At the ML-r2SCAN level, CdS2 [Pa-3, #205] shows a shear modulus of 27 GPa. According to ML-r2SCAN, Ru3Si7 [Im-3m] has a shear modulus of 40 GPa. At the ML-r2SCAN level, PdHf2 [Pnma, #62] shows a shear modulus of 44 GPa. At the ML-r2SCAN level, AlLi2F6 [Cmc21, #36] shows a shear modulus of 27 GPa. At the ML-PBEsol level, ZnTaFeLaSrN3 [P4/nmm, #129] shows a shear modulus of 60 GPa. According to ML-r2SCAN+rVV10, As2TeS6 [C2/m, #12] has a shear modulus of 18 GPa. At the ML-r2SCAN level, Ti3HfGe2C2 [P3m1] shows a shear modulus of 108 GPa. At the ML-r2SCAN level, Mn3WN4 [Pmn21] shows a shear modulus of 44 GPa. According to ML-r2SCAN+rVV10, AlInMnSe4 [I-4, #82] has a shear modulus of 18 GPa. At the ML-r2SCAN level, ZnSr2SiS5 [P4/nmm, #129] shows a shear modulus of 25 GPa. According to ML-r2SCAN, SnAu2Li2Sb [P-4m2, #115] has a shear modulus of 19 GPa. According to ML-PBEsol, Ti3GeC2 [P63/mmc] has a shear modulus of 140 GPa. According to ML-r2SCAN+rVV10, C7H8O3S [P212121, #19] has a shear modulus of 6 GPa. At the ML-r2SCAN+rVV10 level, zirconium oxycarbonate [Pbca, #61] shows a shear modulus of 52 GPa. According to ML-r2SCAN, Ti3Si4Pt2 [P-4m2, #115] has a shear modulus of 80 GPa. At the ML-r2SCAN level, Ca5N2F4 [P3m1] shows a shear modulus of 41 GPa. At the ML-r2SCAN level, Rh2Ru8Ag2Ga14Hf [Pmmn, #59] shows a shear modulus of 83 GPa. According to ML-r2SCAN+U, ULiNaBr6 [P-31c, #163] has a shear modulus of 8 GPa. According to ML-r2SCAN, Sc5CSe4 [Immm, #71] has a shear modulus of 61 GPa. According to ML-r2SCAN, ScY2KP4 [R-3m, #166] has a shear modulus of 32 GPa. According to ML-r2SCAN, CrAl3Ti8C4 [Amm2, #38] has a shear modulus of 114 GPa. According to ML-r2SCAN+D4, Lu4Hf3Te12 [C2/m] has a shear modulus of 18 GPa. According to ML-r2SCAN+D4, PdZn2O [Cm, #8] has a shear modulus of 27 GPa. According to ML-r2SCAN, InNi3N [Pm-3m, #221] has a shear modulus of 74 GPa. At the ML-r2SCAN+rVV10 level, Au3SrSi2 [Cmcm, #63] shows a shear modulus of 31 GPa. According to ML-r2SCAN+rVV10, SnNi2Y2 [Immm, #71] has a shear modulus of 36 GPa. At the ML-r2SCAN level, Ba11La2Al10O29 [Cmc21] shows a shear modulus of 40 GPa. According to ML-r2SCAN, HgSrSiS4 [Pnn2, #34] has a shear modulus of 18 GPa. According to ML-r2SCAN, TiMoTc [Cmmm] has a shear modulus of 108 GPa. At the ML-r2SCAN+D4 level, Cu5Ga2Li5Se12 [P3, #143] shows a shear modulus of 13 GPa. At the ML-r2SCAN level, K2Te7W4O27 [I-42m, #121] shows a shear modulus of 28 GPa. According to ML-r2SCAN+U, RhVO4B [I41/acd, #142] has a shear modulus of 92 GPa.